Surrogate-model predictions

## Nb₂B₃(010) [Cmcm]/Mo(100) [Im3̄m] junction
ML-r2SCAN+rVV10 results
ideal work of separation (W_sep): 6.88 J m⁻²

## Pt(111) [Fm3̄m]/Ar(110) [Fm3̄m] junction
ML-r2SCAN+rVV10 results
remark: this method failed a lab check: work of separation
ideal work of separation (W_sep): 0.23 J m⁻²

## Pm-3n Nb3Te(100) on Fm-3m HfO2(110)
ML-r2SCAN+rVV10 results
remark: this method failed a lab check: work of separation
ideal work of separation (W_sep): 2.55 J m⁻²

## TaN(101̄1) [P6̄m2]/AlInP₂(100) [P4̄m2] [zincblende (110)] junction
ML-r2SCAN+rVV10 results
remark: this method failed a lab check: work of separation
ideal work of separation (W_sep): 2.77 J m⁻²

## K₂Te(110) [Fm3̄m]/KNdS₂(101̄4) [R3̄m] junction
ML-r2SCAN+rVV10 results
ideal work of separation (W_sep): 0.35 J m⁻²

## Pbam Ru5Si3(110) on P63/mmc PtSb(10-10)
ML-r2SCAN+rVV10 results
ideal work of separation (W_sep): 2.72 J m⁻²

## SrPo(100) [Fm3̄m]/BaO(100) [Fm3̄m] junction
ML-r2SCAN+rVV10 results
ideal work of separation (W_sep): 0.49 J m⁻²

## F-43m CdTe(110) on Pm-3m RbAu(110)
ML-r2SCAN+rVV10 results
ideal work of separation (W_sep): 0.55 J m⁻²